Estimated by a model fitted to DFT

compound	symmetry	case	method	remark	result
HfO2	Pca21	Si occupying one Hf site in the first coordination shell of substitutional Lu on the Hf site	estimated HSE06	-	binding energy evaluated at the conduction band's bottom -0.1 eV
sinoite (Si2N2O)	-	O on N's site next to Sr on Si's site	ML-estimated HSE06	shallow levels aren't counted	transition level for +2/+1 relative to the VBM 0.05 eV
bulk 2H-WS2	-	Mo on W's site next to P on S's site	surrogate HSE06	shallow levels aren't counted	ε(0/-1) referenced to the valence band edge 0.24 eV
wurtzite ZnO	P63mc	Sb on Zn's site next to interstitial H	ML-HSE06	-	neutral-state association energy 0.1 eV
4H-SiC	P63mc	N at an interstitial site directly beside Be occupying one Si site	ML-HSE06	-	binding energy with the Fermi level at the conduction band's bottom -0.14 eV
LiTaO3	R3c	migration of interstitial Ar, rhombohedral, charge 0	estimated HSE06	-	migration barrier 0.96 eV
c-BN	-	B on N's site next to Se on N's site	ML-predicted HSE06	-	complex binding energy for total charge -1 1.8 eV
crystalline InGaZnO4, with Ga and Zn ordered in rows	-	nearest-neighbour pair of Ca substituting for Zn and a vacancy left by a missing Ga atom	surrogate HSE06	shallow levels aren't counted	+1/0 thermodynamic level (from VBM) 0.82 eV
In2O3	-	+1 state of interstitial Ru, bixbyite	ML-estimated HSE06	-	migration barrier 1.32 eV
YF3	-	+1 state of Au atom at an interstitial site, orthorhombic	estimated r2SCAN	-	migration barrier 1.15 eV
theta-Al2O3	-	N interstitial next to a single Be atom replacing Al	ML-HSE06	-	binding energy (positive if they attract) (Be_Al(-1) + N_i(+1) → Be_Al–N_i(0)) 1.46 eV
diamond cubic Si	Fd-3m	extra Fe atom between lattice sites and interstitial Si side by side	ML-predicted HSE06	shallow levels aren't counted	+2/+1 thermodynamic level below the CBM 0.99 eV
hexagonal La2O3	P-3m1	Ti on La's site next to interstitial vanadium (V, which isn't a vacancy)	ML-predicted DFT-HSE06	shallow levels aren't counted	transition level ε(3+/2+) measured from the VBM 3.07 eV
beta-Si3N4	P63/m	Zn_Si-H_i pair	ML-predicted HSE06	-	defect-pair binding energy for Zn_Si(-2) + H_i(+1) → Zn_Si–H_i(-1) 2.06 eV
C	-	mobile interstitial Ti in charge state +2, diamond-cubic	ML-predicted r2SCAN	-	migration enthalpy 1.43 eV
wurtzite AlN	P63mc	complex of Mn on the Al site and an extra, interstitial H atom	ML-predicted HSE06	-	binding energy (positive if they attract) (Mn_Al(-1) + H_i(-1) → Mn_Al–H_i(-2)) -0.38 eV
α-quartz SiO2	-	one O atom in an interstitial position with the N-on-O substitution as its nearest neighbour	estimated HSE06	shallow levels aren't counted	-1/-3 charge-state transition energy above the VBM 6.1 eV
cubic ZnS	-	As_Zn substitution paired with a vacancy on the S site	ML-HSE06	-	energy lowering upon pairing, As_Zn(-1) + v_S(0) → As_Zn–v_S(-1) 1.39 eV
alpha-SnO	P4/nmm	complex of N in place of one O atom and a F atom at an interstitial site	ML-estimated HSE06	shallow levels aren't counted	transition level above valence band (0/-2) 0.58 eV
rutile GeO2	-	Si at a site normally held by O next to Mn occupying one Ge site	ML-predicted HSE06	-	binding energy of the pair in charge state 0 1.07 eV
bulk 2H-WSe2	-	silicon on the tungsten site beside germanium in place of one tungsten atom	surrogate HSE06	shallow levels aren't counted	ε(-2/-3) referenced to the valence band edge 1.33 eV
β-Ga2O3	-	Sn on Ga's site next to interstitial Cl	estimated HSE06	-	complex binding energy, Sn_Ga(+1) + Cl_i(0) → Sn_Ga–Cl_i(+1) -0.04 eV
LaAlO3	-	Fe on interstitial sites with charge +2, rhombohedral	estimated r2SCAN	-	energy barrier for diffusion (excluding formation) 2.14 eV
zinc-blende AlAs	-	1NN complex of Cl substituting for As with the F-on-As substitution	surrogate HSE06	-	energy gain upon Cl_As(0) + F_As(0) → Cl_As–F_As(0) 1.29 eV
germanium	-	selenium in place of one germanium atom paired with interstitial chromium	ML-predicted HSE06	shallow levels aren't counted	E_C − ε(+2/+1) 0.2 eV
zinc-blende InP	-	Hf on the In sublattice directly beside H at an interstitial site	ML-predicted HSE06	-	defect-pair binding energy for Hf_In(+1) + H_i(-1) → Hf_In–H_i(0) 0.78 eV
Hf0.5Zr0.5O2 in hafnia's polar orthorhombic form, with Hf and Zr in alternate (001) planes	-	one C atom in place of a host Hf atom in the first coordination shell of the B_Zr substitutional defect	surrogate HSE06	shallow levels aren't counted	E(-1/-3) − E_VBM 4.43 eV
CuAu-I ordered InGaAs2	P-4m2	Re on In's site next to W on Ga's site, an ordered alloy	ML-estimated HSE06	shallow levels aren't counted	distance of the +2/+1 level below the conduction band 0.34 eV
rutile TiO2	-	nearest-neighbor pair of Sb at a Ti site and Hf at a Ti site	ML-HSE06	shallow levels aren't counted	transition level above valence band (+1/0) 3.07 eV
fluorite CaF2	-	aluminum replacing a calcium atom next to the calcium vacancy	surrogate HSE06	-	neutral binding energy 7.64 eV
zinc-blende SiGe	F-43m	extra Be atom between lattice sites immediately neighbouring substitutional O on the Ge site, an ordered alloy	ML-estimated HSE06	shallow levels aren't counted	transition level for +1/0 relative to the VBM 0.26 eV
wurtzite GaN	P63mc	O on N's site next to interstitial Be	ML-estimated HSE06	-	binding energy of the +1 complex 0.04 eV